All results below come from a machine-learned surrogate that estimates what the named method would give; none is a calculation or measurement. Some random noise has been added.

What does ML-predicted r2SCAN give for the interfacial dopant segregation energy of the WGe2/Si(110) interface with an interstitial Fe atom (remark: an idealized interface)? -1.58 eV.
The ML-predicted r2SCAN bulk-to-interface transfer energy (dopant energy at the best interface site minus that in the semiconductor) for In at a site normally held by Ge at the junction of Zn and Ge(001) (remark: an idealized interface) is about -0.9 eV.
The predicted minimum segregation energy (interface minus semiconductor interior, at the most favourable site) for amorphous La2O3 on Si(001) with the Ge_Si substitutional defect at the interface (remark: an idealized interface; a learned potential made the glass), using ML-predicted r2SCAN, is 0.0 eV.
Applied to the H interstitial in the interfacial region of V/SiGe(001) (remark: an idealized interface), ML-predicted r2SCAN gives the dopant segregation energy (best interface site relative to the semiconductor interior, negative if the interface is preferred) as -1.68 eV.
Method: ML-predicted r2SCAN; property: segregation energy (negative when the best interface site is more stable than a site inside the semiconductor); structure: the ScSb/Si(001) interface with the Sn_Si substitutional defect (remark: an idealized interface); value: -0.8 eV.
Turning to one Au atom in an interstitial position sitting between the NiGe film and the Si(110) surface (remark: an idealized interface), the ML-predicted r2SCAN segregation energy (negative when the best interface site is more stable than a site inside the semiconductor) amounts to -2.4 eV.
The dopant segregation energy that ML-predicted r2SCAN assigns to Sn on the Si sublattice at the Si(111) face beneath a layer of RhSn (relaxed from COD 1538742) (remark: an idealized interface) is -1.00 eV.
According to ML-predicted r2SCAN, the interfacial segregation energy for a single In atom replacing Si at the Si(001) face beneath a layer of Al (fcc) (remark: an idealized interface) equals about -1.12 eV.
Next is Se on the Ge sublattice at the interface between NiSi2 and Ge(111) (remark: an idealized interface), where ML-predicted r2SCAN puts the segregation energy (dopant energy at the best interface site minus that inside the semiconductor) at -2.0 eV.
Estimated dopant segregation energy (best interface site relative to the semiconductor interior, negative if the interface is preferred) for an interface between CaGe and Si(001) containing P occupying one Si site (remark: an idealized interface) (ML-predicted r2SCAN): -1.21 eV.
The ML-predicted r2SCAN result for the best-site segregation energy (interface minus semiconductor interior) of a single As atom replacing Si at an interface site in the Ti/SiGe(001) stack (remark: an idealized interface) is -1.7 eV.
When La4Rh3 on Si(111) with the Ag_i defect at the interface (remark: an idealized interface) is treated with ML-predicted r2SCAN, the best-site segregation energy (interface minus semiconductor interior) is -2.5 eV.
